Estimates, from a fitted model

For each compound: ML-estimated dielectric constant ε_∞; ML-estimated formation enthalpy [eV/atom]; ML-estimated dielectric constant
LaYF6 2.44 -4.45 11.4
TiO₁.₉₈S₀.₀₂ 6.2 -3.24 57
Cs₂Se (space group Fm3̄m) 3.72 -1.31 6.9
In₅F₇ 4.38 -2.14 15.4
BiCl₃Eu₃F₆ 3.02 -3.26 10.4
Cd₂GeS₄ (space group Pnma) 5.5 -0.67 9.8
Si₃C₄ 6.5 -0.28 9.5
BaMnF₆ 2.53 -3.25 8.7